Provenance: each value below was estimated by a machine-learned model emulating the named method, and none was calculated or measured. Some random noise has been added.

Our ML-predicted r2SCAN estimate of the segregation energy per atom (most stable interface position minus a position inside the semiconductor) for an extra Mo atom between lattice sites at the plane of contact between NiB (relaxed from COD 9008947) and Si(110) (remark: an idealized interface) is -2.2 eV.
[ML-predicted r2SCAN] The segregation energy for interstitial Zn at the Bi (arsenic type)/Si(111) interface (remark: an idealized interface) is -1.80 eV.
Next is an interstitial Co atom located at the Si3Ge(001)/amorphous Sc2O3 boundary (remark: an idealized interface; a learned potential made the glass), where ML-predicted r2SCAN puts the minimum segregation energy (interface minus semiconductor interior, at the most favourable site) at -0.2 eV.
In the ML-predicted HSE06 description of Li substituting for Si and one Li atom in place of a host Si atom in adjacent positions in the Si (Fd-3m) lattice (remark: all defects neutral), the pair binding energy is 2.5 eV.
What does ML-predicted r2SCAN give for the interfacial dopant segregation energy of an extra Na atom between lattice sites sitting between the Mo3Ga film and the Si(110) surface (remark: an idealized interface)? -0.96 eV.
We consider the K(110)/C-ended W2C(110) (ζ-Fe2N structure) junction incorporating 2.5 atoms/nm² of H (remark: not checked against measurements), for which the ML-predicted r2SCAN relaxed work of separation (impurity left on the energetically preferred surface) is 1.2 J/m2.
Estimated binding energy (cost of moving the two defects far apart, all species neutral) for the 1NN complex of Sb at a site normally held by O with a single Pt interstitial in bixbyite Sc2O3 (ML-predicted HSE06): 4.6 eV.
The ML-predicted r2SCAN+rVV10 prediction for the relaxed adhesion energy (work per area to split the interface, minimized over which surface keeps the impurity) of a layer of RuAl(110) on a substrate of CaF2(110) (fluorite structure) with S at a coverage of 0.58 ML sandwiched between them (remark: this method failed a lab check: a work of adhesion's change between two substrates) is about 0.4 J/m².
The predicted association energy (energy released on pairing, with all species neutral) for the first-neighbour pair formed by interstitial Cu and a single H atom replacing S in bulk 2H-MoS2, using ML-predicted HSE06, is 0.7 eV.
The interface segregation energy that ML-predicted r2SCAN assigns to an interstitial Ti atom at the interface that Si(110) forms with Lu (remark: an idealized interface) is -1.7 eV.
Modelling a defect pair in bixbyite Y2O3 with a single Bi atom replacing Y next to a single C interstitial with ML-predicted HSE06, one finds that the binding energy (separated minus paired, all defects neutral) is about 3.02 eV.
In the ML-predicted r2SCAN description of an extra Fe atom between lattice sites sitting between the RhBi film and the Si(001) surface (remark: an idealized interface), the dopant segregation energy (positive if the dopant prefers the semiconductor interior to every interface site) is -2.2 eV.
Note on substitutional C sitting between the amorphous SiO2 film and the Si(001) surface (remark: an idealized interface; a learned potential made the glass): interfacial segregation energy with ML-predicted r2SCAN is -1.4 eV.
